The following values are all machine-learning estimates of the named functional's results, rather than calculations or measurements. Some random noise has been added.

For a system consisting of Pt_Ge-B_i in germanium, the ML-estimated HSE06 E_bind for neutral pair from neutral constituents (energy cost of separating the pair) is 1.9 eV.
Next is an aluminum–tellurium defect pair (Al_Ge–Te_Ge) in α-Ge, where ML-estimated HSE06 puts the association energy (neutral defects, positive if bound) at 1.6 eV.
With the ML-estimated HSE06 functional, the binding energy (positive if they attract) (between neutral defects) for the chromium-sodium pair (Cr_{i}–Na_{i}) in zinc blende GeSi (an ordered alloy) works out to 1.0 eV.
Going by ML-estimated HSE06, the full dissociation energy (cost of separating the cluster into a vacancy and individual dopants, all neutral) for a dopant-vacancy complex of composition Se2S2V in diamond cubic Si (Fd-3m) should be 10.9 eV.
System: a lithium–chromium defect pair (Li<sub>Ge</sub>–Cr<sub>i</sub>) in Ge; functional: ML-estimated HSE06; binding energy (positive if they attract) (between neutral defects): 2.0 eV.
Note on a substitutional manganese impurity next to an interstitial zinc atom in diamond-cubic germanium: pairing energy (positive means attraction) for neutral pair from neutral constituents with ML-estimated HSE06 is 2.08 eV.
When diamond cubic Si (No. 227) containing an extra N atom between lattice sites attached to the dopant-decorated vacancy S4V is treated with ML-estimated HSE06, the interstitial binding energy (relative to the existing neutral cluster and a distant neutral interstitial, positive if bound) is -1.47 eV.
For a pair made of C on a lattice site and an interstitial vanadium atom in Ge, ML-estimated HSE06 gives the E_b (neutral defects, positive means attraction) as 1.7 eV.
We report the ML-estimated HSE06 E_b for neutral pair from neutral constituents (positive = bound) for Mo on Ge's site next to interstitial Ta in diamond-cubic Ge (Fd-3m) as about 2.53 eV.
The ML-estimated HSE06 Eb (neutral defects, > 0 is attractive) for a defect pair of a Ba-on-Ge substitution and the Zr interstitial (Ba_Ge–Zr_i) in zinc blende SiGe (ordered alloy structure) is 2.9 eV.
Q: What is the ML-estimated HSE06 association energy for neutral pair from neutral constituents (isolated defects minus complex) for Ca on Si's site next to Pd on Si's site in diamond cubic Si (Fd-3m)? A: about 2.03 eV.
Note on a monovacancy with one Be substituted in its first shell in Si-I with the Li interstitial attached (remark: all defects neutral): binding energy of the added interstitial with ML-estimated HSE06 is 2.1 eV.
Note on Cu at an interstitial site attached to a monovacancy with three Sn substituted in its first shell in α-Ge: incremental binding energy (separate cluster and interstitial minus the combined complex, all neutral) with ML-estimated HSE06 is 2.78 eV.
